Machine-learning estimates for materials that may not exist (not simulated directly):

amorphous As25Ge29Se29S17; an ML model of a learned potential; dens.: 4.08 g/cm3
amorphous Al84Ac8Y8 oxide; an ML model of a learned potential; dens.: 3.52 g/cm3
a-Ge–S (63 at.% Ge and 37 at.% S); an ML model of a learned potential; dens.: 3.94 g/cm3
a-Ge–Si–Te–Se (13 at.% Ge, 10 at.% Si, 35 at.% Te and 42 at.% Se); an ML model of a learned potential; dens.: 4.35 g/cm3